# Output of a DFT surrogate for real and hypothetical materials (not first-principles results)

K₂GaIrO₆ (I4/mmm, #139); ML-r2SCAN+U shifted to the HSE06 gap; refractive index at 589 nm (across c): 3.26
BeBi₂SnO₆ (R3, #146); ML-r2SCAN shifted to the HSE06 gap+SOC; refractive index at 589 nm (across c): 2.41
RbBiTe₂ (R-3m, #166); ML-r2SCAN shifted to the HSE06 gap+SOC; refractive index at 589 nm (across c): 4.48
Al₂InGa₆SbP₈ (P-4m2, #115); ML-r2SCAN+rVV10 shifted to the HSE06 gap; refractive index at 589 nm (across c): 3.43
Ga₂Te₃ (R3, #146); ML-r2SCAN+rVV10 shifted to the HSE06 gap; refractive index at 589 nm (across c): 3.77
ordered Sr₀.₂₅Ca₀.₇₅S (P6₃/mmc, #194); ML-r2SCAN+rVV10 shifted to the HSE06 gap; refractive index at 589 nm (across c): 2.19
Al4Sb3As (I-42m); ML-r2SCAN+rVV10 shifted to the HSE06 gap; refractive index at 589 nm (across c): 3.51
ZnSi₂Te₄ (I-42m, #121); ML-r2SCAN+rVV10 shifted to the HSE06 gap; refractive index at 589 nm (across c): 3.65
RbLiAmNbO₅ (P4/nmm, #129); ML-r2SCAN shifted to the HSE06 gap; refractive index at 589 nm (across c): 1.93
Cs₃Sc₃Cd₂Te₈ (R3, #146); ML-r2SCAN+rVV10 shifted to the HSE06 gap; refractive index at 589 nm (across c): 2.99
C₆H₁₈B₃Br₆N₃Si₃ (R3c, #161); ML-r2SCAN+rVV10 shifted to the HSE06 gap; refractive index at 589 nm (across c): 1.74
Cs4Sb3AsS8 (R-3m); ML-r2SCAN shifted to the HSE06 gap; refractive index at 589 nm (across c): 2.83
Rb₂LiAu₃F₁₂ (R-3m, #166); ML-r2SCAN shifted to the HSE06 gap; refractive index at 589 nm (across c): 1.62
Mg₂O(OH)₂ (P-3m1, #164); ML-r2SCAN+rVV10 shifted to the HSE06 gap; refractive index at 589 nm (across c): 1.62
K3TlPu2O9 (P-3m1); ML-r2SCAN shifted to the HSE06 gap; refractive index at 589 nm (across c): 2.82
MoO₃ (P4/nmm, #129); ML-r2SCAN shifted to the HSE06 gap; refractive index at 589 nm (across c): 2.91
RbLiTlBi (R3m, #160); ML-r2SCAN+rVV10 shifted to the HSE06 gap; refractive index at 589 nm (across c): 4.22
Cs₈TiO₆ (R-3, #148); ML-r2SCAN shifted to the HSE06 gap; refractive index at 589 nm (across c): 1.93
KCrS2 (P63/mmc); ML-r2SCAN shifted to the HSE06 gap; refractive index at 589 nm (across c): 2.74
Mn₃PSe₄F₃ (R3, #146); ML-r2SCAN shifted to the HSE06 gap; refractive index at 589 nm (across c): 2.79
Na₂Sn₂Ge₂O₇ (P-3m1, #164); ML-r2SCAN shifted to the HSE06 gap; refractive index at 589 nm (across c): 2.08
KZnGa3P4 (R3m); ML-r2SCAN shifted to the HSE06 gap; refractive index at 589 nm (across c): 3.32
K₃Nb₃O₆(AlO₃)₂ (P-62m, #189); ML-r2SCAN shifted to the HSE06 gap; refractive index at 589 nm (across c): 2.03
Hf₃Sn₂Ga(ZrO₄)₆ (R3, #146); ML-r2SCAN+U shifted to the HSE06 gap; refractive index at 589 nm (across c): 2.34
Na2P5NbO11 (P4/mbm); ML-r2SCAN shifted to the HSE06 gap; refractive index at 589 nm (across c): 1.80
ZnFe₂F₆ (P4₂/mnm, #136); ML-r2SCAN+U shifted to the HSE06 gap; refractive index at 589 nm (across c): 1.55
CuMn₃Ba₂O₉ (P3c1, #158); ML-r2SCAN+U shifted to the HSE06 gap; refractive index at 589 nm (across c): 2.53
ordered In₀.₅Al₀.₅Te (P6₃mc, #186); ML-r2SCAN+rVV10 shifted to the HSE06 gap; refractive index at 589 nm (across c): 3.40
Rb₃YNb₂O₈ (P-3m1, #164); ML-r2SCAN shifted to the HSE06 gap; refractive index at 589 nm (across c): 1.80
Li8PbO6 (R-3); ML-r2SCAN shifted to the HSE06 gap; refractive index at 589 nm (across c): 1.86
Hg₇Ba₆F₃₁ (R3, #146); ML-r2SCAN shifted to the HSE06 gap; refractive index at 589 nm (across c): 1.69
MgSc₂Se₄ (I-42d, #122); ML-r2SCAN shifted to the HSE06 gap; refractive index at 589 nm (across c): 3.24